| formula | method | electron injection barrier [eV] |
|---|---|---|
| CuZn(110)/InTaO4(−111) | ML-r²SCAN+rVV10 with HSE06 band edges | 1.96 |
| Ba(110)/BeAl2O4(100) | ML-r²SCAN+rVV10 with HSE06 band edges | 3.56 |
| Re(0001)/Na2O(111) | ML-r²SCAN+rVV10 with HSE06 band edges | 2.60 |
| Ba(110) on BaF2(111) (fluorite structure) | ML-r²SCAN+rVV10 with HSE06 band edges | 1.17 |
| Ni(111)/MgO(001) | ML-r²SCAN+rVV10 with HSE06 band edges | 3.54 |
| Fe(110)/MgWO4(−111) | ML-r²SCAN+rVV10 with HSE06 band edges | 0.85 |
| Zn(0001) on CaF2(111) (fluorite structure) | ML-r²SCAN+rVV10 with HSE06 band edges | 3.68 |
| Pb(111) on Ca-ended CaZrO3(010) (orthorhombic perovskite structure) | ML-r²SCAN+rVV10 with HSE06 band edges | 2.19 |
| In(101) on MgF2(101) (rutile structure) | ML-r²SCAN+rVV10 with HSE06 band edges | 2.68 |
| W(110)/InTaO4(−111) | ML-r²SCAN+rVV10 with HSE06 band edges | 1.62 |
| Mo(110) on ZrO2(110) (polar orthorhombic hafnia structure) | ML-r²SCAN+rVV10 with HSE06 band edges | 1.60 |
| Al3Sc(111)/LiYF4(101) | ML-r²SCAN+rVV10 with HSE06 band edges | 3.40 |